Learned estimates of DFT results (not simulated directly)

Calculations on the As$_4$Te$_3$Se$_3$ bilayer with ML-r2SCAN+rVV10 (remark: this method failed a lab check) yield an interlayer separation energy of 0.332 J m⁻².

With ML-r2SCAN+rVV10, we obtain for the NbTe$_2$Cl$_2$ bilayer (remark: this method failed a lab check) an interlayer separation energy of 0.247 J m⁻².

Calculations on the Ta$_3$GeTe$_6$ bilayer with ML-r2SCAN+rVV10 (remark: this method failed a lab check) yield an interlayer separation energy of 0.364 J m⁻².

With ML-r2SCAN+rVV10, we obtain for the FeBr$_2$ bilayer (remark: this method failed a lab check) an interlayer separation energy of 0.214 J m⁻².

With ML-r2SCAN+rVV10, we obtain for the Al$_2$Te$_3$ bilayer (remark: this method failed a lab check) an interlayer separation energy of 0.221 J m⁻².

Calculations on bilayer RbIO3 with ML-r2SCAN+rVV10 (remark: this method failed a lab check) yield an interlayer separation energy of 0.461 J m⁻².

Calculations on bilayer ZrTiTe4 with ML-r2SCAN+rVV10 (remark: this method failed a lab check) yield an interlayer separation energy of 0.343 J m⁻².

Calculations on bilayer NiI2 with ML-r2SCAN+rVV10 (remark: this method failed a lab check) yield an interlayer separation energy of 0.228 J m⁻².

With ML-r2SCAN+rVV10, we obtain for the ReI$_2$ bilayer (remark: this method failed a lab check) an interlayer separation energy of 0.243 J m⁻².

Calculations on the AcSiTe$_3$ bilayer with ML-r2SCAN+rVV10 (remark: this method failed a lab check) yield an interlayer separation energy of 0.264 J m⁻².

Calculations on bilayer Ta2SnTe6 with ML-r2SCAN+rVV10 (remark: this method failed a lab check) yield an interlayer separation energy of 0.345 J m⁻².

With ML-r2SCAN+rVV10, we obtain for the V$_2$ZrSe$_4$ bilayer (remark: this method failed a lab check) an interlayer separation energy of 0.332 J m⁻².

Calculations on the Cr$_3$Se$_4$ bilayer with ML-r2SCAN+rVV10 (remark: this method failed a lab check) yield an interlayer separation energy of 0.368 J m⁻².

With ML-r2SCAN+rVV10, we obtain for the PbBi$_2$Nb$_2$S$_2$ bilayer (remark: this method failed a lab check) an interlayer separation energy of 0.405 J m⁻².

With ML-r2SCAN+rVV10, we obtain for the Mg$_3$Si$_4$O$_{10}$(OH)$_2$ bilayer (remark: this method failed a lab check) an interlayer separation energy of 0.247 J m⁻².

Calculations on the Mg$_3$Sn$_2$O$_5$(OH)$_4$ bilayer (space group No. 185) with ML-r2SCAN+rVV10 (remark: this method failed a lab check) yield an interlayer separation energy of 0.480 J m⁻².

With ML-r2SCAN+rVV10, we obtain for bilayer CrRbP2S6 (remark: this method failed a lab check) an interlayer separation energy of 0.229 J m⁻².

With ML-r2SCAN+rVV10, we obtain for the ZrOsS$_4$ bilayer (remark: this method failed a lab check) an interlayer separation energy of 0.328 J m⁻².

Calculations on the NbRhTe$_4$ bilayer with ML-r2SCAN+rVV10 (remark: this method failed a lab check) yield an interlayer separation energy of 0.367 J m⁻².

Calculations on bilayer AlI3 with ML-r2SCAN+rVV10 (remark: this method failed a lab check) yield an interlayer separation energy of 0.166 J m⁻².

With ML-r2SCAN+rVV10, we obtain for the MoAg$_2$Se$_4$ bilayer (remark: this method failed a lab check) an interlayer separation energy of 0.290 J m⁻².

Calculations on the BiTe$_3$ bilayer with ML-r2SCAN+rVV10 (remark: this method failed a lab check) yield an interlayer separation energy of 0.373 J m⁻².

With ML-r2SCAN+rVV10, we obtain for the InSiS$_3$ bilayer (remark: this method failed a lab check) an interlayer separation energy of 0.242 J m⁻².

With ML-r2SCAN+rVV10, we obtain for the NbRhI$_2$ bilayer (remark: this method failed a lab check) an interlayer separation energy of 0.287 J m⁻².